1. VHS2 (space group R3m): ML-r2SCAN+rVV10 shifted to the HSE06 gap predicted onset above band gap 0.473 eV
2. Ti4H10ClNO3 (space group P21): ML-r2SCAN+rVV10 shifted to the HSE06 gap predicted onset above band gap 0.078 eV
3. Sr2Fe3Sb(AsO4)6 (space group R3, No. 146): ML-r2SCAN+U shifted to the HSE06 gap predicted onset above band gap 0.112 eV
4. Rb4Au2BiAs (space group P-6, No. 174): ML-r2SCAN+rVV10 shifted to the HSE06 gap predicted onset above band gap 0.418 eV
5. PbAl(OH)2F3 (space group P-1): ML-r2SCAN+rVV10 shifted to the HSE06 gap predicted onset above band gap 0.254 eV
6. Li3TlCl6 (space group P2_1/c, No. 14): ML-r2SCAN shifted to the HSE06 gap predicted onset above band gap 0.125 eV
7. HoZnCr4O9 (space group P42/m): ML-r2SCAN+U shifted to the HSE06 gap (remark: 4f levels left out) predicted onset above band gap 0.083 eV
8. Ag2BeSiS4 (space group C2/m, No. 12): ML-r2SCAN shifted to the HSE06 gap predicted onset above band gap 0.299 eV